Machine-learning estimates, not calculations

Within ML-estimated HSE06, W on Hf's site next to interstitial Cu in monoclinic HfO2 (P21/c) (remark: shallow levels aren't counted) is found to have a transition level above valence band (+3/+2) of 2.59 eV.
Within ML-estimated HSE06, a pair made of a H interstitial and a Mn interstitial in wurtzite aluminum nitride (#186) (remark: shallow levels aren't counted) is found to have a transition level above valence band (+3/+2) of 1.09 eV.